film of Ni3C(10-14) [R-3c] on Au(100) [Fm-3m], lattice match 4
functional: ML-r²SCAN+rVV10
remark: this method failed a lab check
work of separation (WoS): 3.3 J/m²

dichromium triselenide(10-10) surface (P-31c), from the bulk band edges
functional: ML-HSE06
VBM depth below vacuum: 5.9 eV

LaYTa2O8 (C2)
functional: ML-HSE06
estimated E_gap: 5.7 eV

La3AlCo3Ag5 (P3m1)
functional: ML-r²SCAN
unscreened plasma frequency: 2.3 eV

SmAu2Al2 (P4/nmm)
functional: ML-r²SCAN
remark: 4f levels left out
estimated E_gap: 0.0 eV

germanium monotelluride (Fm-3m)
functional: ML-r²SCAN+rVV10
unscreened plasma frequency: 2.5 eV

Zr3TeO8 (P21), O and Zr on each other's sites, charge: 0
functional: ML-r²SCAN
total energy change on exchanging the positions of two nearby atoms: 7.6 eV

β-AlIn0.5Ga0.5O3/β-In0.5Ga1.5O3 heterojunction (substrate: β-Ga2O3(001))
functional: an ML model of a dielectric-dependent hybrid + SOC
remark: this method failed a lab check
valence-band offset (β-AlIn0.5Ga0.5O3 minus β-In0.5Ga1.5O3): -0.1 eV

In0.75Ga0.25As0.625P0.375/Al0.375Ga0.625As0.625Sb0.375 heterojunction (substrate: GaAs0.5Sb0.5(001))
functional: ML-HSE06 + SOC
remark: this method failed a lab check
valence-band offset (In0.75Ga0.25As0.625P0.375 minus Al0.375Ga0.625As0.625Sb0.375): -0.3 eV

Cd3PdMg4(10-10) surface (P-6)
functional: an ML model of the study of adsorption in HSE06 (starting from r²SCAN's structures)
HSE06 ΔE_ads(N): 0.4 eV

Mo15Sn2Bi3 (P4/mmm)
functional: ML-r²SCAN+rVV10
estimated E_gap: 0.0 eV

Si0.34375Ge0.65625/Si heterojunction (substrate: Si0.25Ge0.75(001))
functional: ML-HSE06 + SOC
remark: this method failed a lab check
conduction-band offset (Si minus Si0.34375Ge0.65625): -0.6 eV